# Properties predicted by machine learning for possibly hypothetical materials

compound, symmetry, case, theory, remark, defect formation enthalpy with the Fermi energy at midgap [eV]
Rb2LiCuCl4, Fddd, "Mg on Li's site, in the growth that favours it most", ML-r²SCAN+rVV10 with HSE06 band edges, further charges may be stable, 1.5